# A fitted model's guesses for known or invented materials (not simulated directly)

At the ML-r²SCAN+rVV10 level, MgSb₄Se₇ [P3̄m1, trigonal] shows a shear modulus G of 22 GPa.

At the ML-r²SCAN with HSE06's shift level, non-crystalline aluminum yttrium boron oxynitride (Y/(Al+Y+B) = 0.12, B/(Al+Y+B) = 0.1, N/(N+O) = 0.1) (remark: a learned potential made the glass; this method failed a lab check) shows a predicted band gap energy by the Tauc method of 5.4 eV.